Calculated results with some random noise added

formula	space group	case	method	remark	result
cubic diamond (C)	-	N_C–P_C complex	approximate HSE06 hybrid DFT	-	transition level above valence band (+2/+1) 2.48 eV
cubic BAs	-	As_B center	approximate HSE06 hybrid DFT	-	transition level above valence band (+2/+1) 0.96 eV
ferroelectric orthorhombic HfO₂	-	Ta_Hf–Zr_Hf complex	approximate HSE06 hybrid DFT	some electrons of Ta_Hf–Zr_Hf(-4) may be the host's own	transition level above valence band (-3/-4) 5.7 eV
α-quartz SiO₂	No. 154	F_O–V_O complex	approximate HSE06 hybrid DFT	-	transition level above valence band (+1/0) 5.4 eV
h-BN	P63/mmc	C on N's site next to Si on B's site	approximate HSE06 hybrid DFT	-	transition level above valence band (+1/0) 1.53 eV
2H-MoS2	P63/mmc	W on Mo's site next to a vacancy of Mo	approximate HSE06 hybrid DFT	W_Mo–v_Mo(-3) may not be converged	transition level above valence band (-2/-3) 1.19 eV
zincblende SiGe	-	C_Si–V_Si complex, modeled as an ordered alloy	approximate HSE06 hybrid DFT	C_Si–v_Si(0) can rearrange into a lower defect; C_Si–v_Si can rearrange into a lower defect	transition level above valence band (0/-1) 0.46 eV
4H-SiC	No. 186	Si_C–V_C complex	approximate HSE06 hybrid DFT	Si_C–v_C(-2) can rearrange into a lower defect; Si_C–v_C can rearrange into a lower defect	transition level above valence band (-1/-2) 2.81 eV
beta-Ga₂O₃	-	Fe_Ga–Si_Ga complex	approximate HSE06 hybrid DFT	-	transition level above valence band (+2/+1) 0.43 eV
zincblende GaAs	No. 216	Si_As–V_As complex	approximate HSE06 hybrid DFT	-	transition level above valence band (0/-2) 0.88 eV